Surrogate-model predictions

Calculations on CdSe (10-10) (P6_3mc) deposited on RuGa2 (010) (Fddd) with ML-r2SCAN+rVV10 yield a work of separation of 1.4 J/m².

With ML-r2SCAN+rVV10, we obtain for LiTl (111) (Pm-3m) deposited on YCu5 (0001) (P6/mmm) a work of separation of 2.3 J/m².

With ML-r2SCAN+rVV10, we obtain for Cmce Ga(001) on Pm-3m PrHg(110) a work of separation of 1.9 J/m².

Calculations on W (111) (Im-3m) deposited on TlSbTe2 (0001) (R-3m) with ML-r2SCAN+rVV10 (remark: this method failed a lab check: work of separation) yield a work of separation of 1.5 J/m².

With ML-r2SCAN+rVV10, we obtain for Fm-3m Th(100) on P42/n Zr3Ge(100) a work of separation of 2.6 J/m².

Calculations on Ru (10-10) (P6_3/mmc) deposited on GaN (10-10) (P6_3mc) with ML-r2SCAN+rVV10 (remark: this method failed a lab check: work of separation) yield a work of separation of 2.8 J/m².

With ML-r2SCAN+rVV10, we obtain for SrGd2O4 (001) (Pnma) deposited on InSe (0001) (P-6m2) a work of separation of 0.3 J/m².

With ML-r2SCAN+rVV10, we obtain for CoGe2 (110) (Cmce) deposited on BaZnO2 (01-12) (P3_121) (remark: this method failed a lab check: work of separation) a work of separation of 1.5 J/m².

With ML-r2SCAN+rVV10, we obtain for OsSb2 (101) (Pnnm) deposited on CaO (100) (Fm-3m) a work of separation of 0.8 J/m².

With ML-r2SCAN+rVV10, we obtain for Pd2Si (11−21) with a Mg (0001) overlayer (remark: this method has passed no lab check, and failed one on pairs that react) a work of separation of 2.3 J/m².

Calculations on Fm-3m AgCl(100) on F-43m GaP(100) with ML-r2SCAN+rVV10 yield a work of separation of 1 J/m².

Calculations on CoSi (001) with a K (110) overlayer with ML-r2SCAN+rVV10 (remark: this method has passed no lab check, and failed one on pairs that react) yield a work of separation of 1.3 J/m².

With ML-r2SCAN+rVV10, we obtain for R-3m Bi(01-12) on Imm2 Cu2SnTe3(010) a work of separation of 0.4 J/m².

With ML-r2SCAN+rVV10, we obtain for S-terminated Ti2SC (0001) with a Ce (001) overlayer (remark: this method has passed no lab check, and failed one on pairs that react) a work of separation of 3.2 J/m².

With ML-r2SCAN+rVV10, we obtain for P4/nmm LaCuOSe(101) on I-42d CuGaS2(110) a work of separation of 0.6 J/m².

Calculations on Fm-3m LaS(100) on P63/mmc CaIn2P2(0001) with ML-r2SCAN+rVV10 (remark: this method failed a lab check: work of separation) yield a work of separation of 1.4 J/m².

Calculations on Pm-3m YAg(110) on P63/mmc Os(10-11) with ML-r2SCAN+rVV10 yield a work of separation of 3.8 J/m².

Calculations on Al3Sc(111) on MgTiO3(10−14) (ilmenite structure) with ML-r2SCAN+rVV10 (remark: this method failed a lab check: a work of adhesion's change between two substrates) yield a work of separation of 1.2 J/m².

With ML-r2SCAN+rVV10, we obtain for AgIn5Se8 (001) (P-42m) deposited on KMgH3 (110) (Pm-3m) a work of separation of 0.5 J/m².

With ML-r2SCAN+rVV10, we obtain for Cu3Al (100) (Pmmn) deposited on HoTl (110) (Pm-3m) a work of separation of 2.4 J/m².

Calculations on Sc5Si3 (10-10) (P6_3/mcm) deposited on CdTe (110) (F-43m) with ML-r2SCAN+rVV10 (remark: this method failed a lab check: work of separation) yield a work of separation of 1.5 J/m².

Calculations on diamond-type C (111) with a Nb (110) overlayer with ML-r2SCAN+rVV10 (remark: this method failed its lab check) yield a work of separation of 3 J/m².

Calculations on MoO2 (100) with an Al (001) overlayer with ML-r2SCAN+rVV10 (remark: this method has passed no lab check, and failed one on pairs that react) yield a work of separation of 2.2 J/m².

With ML-r2SCAN+rVV10, we obtain for Ni3Sn4 (001) (C2/m) deposited on LaSF (101) (P4/nmm) (remark: this method failed a lab check: work of separation) a work of separation of 0.9 J/m².